# A fitted model's guesses for real and hypothetical materials (not first-principles results)

With ML-r²SCAN+rVV10 with HSE06 band edges, we obtain for N on Se's site in Cd4Te3Se (R3m) (in the growth that favours it most) (remark: further charges may be stable) an E_f(q = -1, E_F = E_VBM) of 3.4 eV.
With ML-r2SCAN, we obtain for Ca2RhBaN (P4/mmm) (remark: probably metallic, and in good metals electrons carry most of the heat) a κ_L,min of 0.65 W m-1 K-1.
Calculations on C15H16P2O5 (P21, #4) with ML-r²SCAN with spin–orbit coupling yield an electronic band gap at the r2SCAN+SOC level of 3.9 eV.
Calculations on Hf3Mn3Fe6Rh (P-3m1) with ML-r2SCAN yield a Debye sound velocity v_D of 3.0 km s⁻¹.